Surrogate-model predictions

When α-W(100) grown on NbIr3(100) is calculated with ML-r2SCAN+rVV10, the interface separation energy is 6.18 J m-2. We ran ML-r2SCAN+rVV10 on Cd(10-10) grown on YPd3(110) and found that its interface separation energy is 2.99 J m-2.